Surrogate-model predictions

Task: estimate the ML-predicted HSE06 result for Ag on the Hf sublattice and one Ca atom in place of a host Hf atom side by side in monoclinic HfO2.
Answer: binding energy (positive if they attract) (between neutral defects) 0.95 eV

Task: estimate the ML-estimated HSE06 result for the Pt_Si-V_C pair in 4H-SiC.
Answer: binding energy (positive if they attract) (Fermi level at mid-gap) 3.35 eV